Estimated by a model fitted to DFT

According to surrogate r2SCAN+rVV10, cubic ScAs(100) with a cubic LaRh2(100) overlayer has an ideal work of separation of 2.44 J/m2.

At the surrogate r2SCAN+rVV10 level, tetragonal AlGaAs2(100) [zincblende (110)] with a hexagonal Nb3Se4(10-10) overlayer (remark: this method failed a lab check: work of separation) shows an ideal work of separation of 0.97 J/m2.